ML-r2SCAN meta-GGA gives Ga₄TaZr (#47) a predicted energy gap of 0.00 eV.

ML-BEEF-vdW, on RPBE's structures gives B₂HfTa(011) surface (#38) a BEEF-vdW hydrogen adsorption energy E_ads of -1.02 eV.

ML-HSE06 + spin-orbit coupling gives the GaSb₀.₃₁₂₅As₀.₆₈₇₅/Ga₀.₈₁₂₅In₀.₁₈₇₅Sb heterojunction (substrate: GaAs(001)) (remark: this method failed a lab check) a band offset CBM(In₀.₁₈₇₅Ga₀.₈₁₂₅Sb) − CBM(GaAs₀.₆₈₇₅Sb₀.₃₁₂₅) of 0.00 eV.

ML-r2SCAN+rVV10 with HSE06 band edges gives the MgCO₃(10-14)/CaNb₂O₄(010) heterointerface a band offset VBM(MgCO₃) − VBM(CaNb₂O₄) of -5.95 eV.

ML-r2SCAN+rVV10 with HSE06 band edges gives a Fe(110) contact to ML TiS₃ (remark: this method failed a lab check) an n-type barrier height of 0.06 eV.

ML-r2SCAN meta-GGA predicts that NbPt2 on AlSb(110) has an areal energy density of the interface of 0.18 J/m^2.

ML-r2SCAN+rVV10 predicts that a two-layer MoCdSeO₆ slab (remark: this method failed a lab check) has a work of separation of 0.509 J/m^2.

ML-r2SCAN meta-GGA gives Ca2GeO4 (Pnma) a mean linear CTE at room temperature of 8.5 ×10⁻⁶ K⁻¹.

ML-HSE06 hybrid DFT gives the (10-1) surface of LiScBr4 (P2/m) (from the bulk band edges) an ionization energy of 7.76 eV.

ML-r2SCAN meta-GGA predicts that Al₃Ir₆MgNd₂ (#193) has a formation energy per atom of -0.83 eV atom⁻¹.

ML-r2SCAN+rVV10 predicts that amorphous Si40Te50Se10 (remark: a learned potential made the glass) has a gravimetric density of 4.07 g/cm³.

ML-RPBE gives NScTi₂(10-10) surface (#194) a RPBE adsorption energy of H of -1.12 eV.

ML-r2SCAN+rVV10 predicts that MgTe₄Zn₃(110) surface (#31) (from the bulk band edges) has an ionization energy of 5.56 eV.

ML-r2SCAN with HSE06 band edges gives Ca-site Pr in Ca₆GaN₅ (#193) (remark: further charges may be stable; 4f levels left out) a trap level Et − Ev (+1/0) of 1.58 eV.

ML-r2SCAN with HSE06's shift predicts that non-crystalline Lu₀.₆₉P₀.₃₁O₁.₈₁ (remark: a learned potential made the glass; this method failed a lab check) has a predicted Tauc gap of 6.02 eV.

ML-r2SCAN meta-GGA predicts that amorphous La62Y16Ta11Al11 oxide (remark: a learned potential made the glass) has a DC dielectric constant of 22.8.

ML-HSE06 hybrid DFT gives F₆K₂NiRb (#139) an ε∞ of 2.17.

ML-r2SCAN with HSE06's shift gives non-crystalline In₀.₀₉Si₀.₁₈Te₀.₇₃ (remark: a learned potential made the glass; this method failed a lab check) a predicted Tauc gap of 0.93 eV.

ML-r2SCAN meta-GGA predicts that Al₉BO₁₉Ti₂(010) surface (#8) has an ionization energy of 6.79 eV.

ML-r2SCAN+rVV10 predicts that As₄Cu₃Y₂(100) surface (#139) has an E_vac − EF of 4.22 eV.

ML-r2SCAN meta-GGA predicts that a neutral N vacancy in DyN₂STa (#156) (μ_N at the N-rich limit) has a formation enthalpy of 3.05 eV.

ML-r2SCAN meta-GGA gives GaHf₃Sb₂Ti₃ (#189) a formation energy per atom of -0.58 eV atom⁻¹.

an ML model of a learned potential gives non-crystalline aluminum silicon strontium oxynitride (Si/(Al+Si+Sr) = 0.24, Sr/(Al+Si+Sr) = 0.13, N/(N+O) = 0.06) a specific mass of 3.01 g/cm³.

ML-r2SCAN meta-GGA predicts that Al₂CuNaS₄ (#5) (temperature: 300 K) has a lattice contribution to thermal conductivity in the isotopically pure limit of 1.88 W/m·K.

ML-r2SCAN meta-GGA gives Cu₁₄Se₅Si₄ (#65) a predicted energy gap of 0.00 eV.

ML-r2SCAN+U gives AgFeO₆Si₂ (#15) (remark: without LO-TO splitting) a top zone-centre optical mode of 1056 cm^-1.

ML-HSE06 + spin-orbit coupling predicts that Al0.0625Ga0.9375As0.0625Sb0.9375/In0.125Ga0.875As0.3125Sb0.6875 on GaSb(001) (remark: this method failed a lab check) has a band offset VBM(Al₀.₀₆₂₅Ga₀.₉₃₇₅As₀.₀₆₂₅Sb₀.₉₃₇₅) − VBM(In₀.₁₂₅Ga₀.₈₇₅As₀.₃₁₂₅Sb₀.₆₈₇₅) of 0.03 eV.

an ML model of a dielectric-dependent hybrid + spin-orbit coupling gives the NaTaO₃/PbZrO₃ heterojunction (substrate: KTaO₃(001)) (remark: this method failed a lab check) a band offset VBM(NaTaO₃) − VBM(PbZrO₃) of -0.92 eV.

ML-r2SCAN+D4 gives Bi5Ag6Au(Te2Se6)6 (C2) a formation energy per atom of -0.11 eV atom⁻¹.

ML-r2SCAN meta-GGA predicts that HfTiZnN (P63mc) has a formation energy per atom of -1.09 eV atom⁻¹.

ML-r2SCAN with HSE06 band edges gives AlN(0001) covered by HfNi₂Si₂ (remark: this method failed a lab check) an n-type barrier height of 2.41 eV.

ML-r2SCAN meta-GGA predicts that a dilute solid solution of yttrium in Ir (#229) has a solution energy E_sol (elemental solute reference) of -0.88 eV.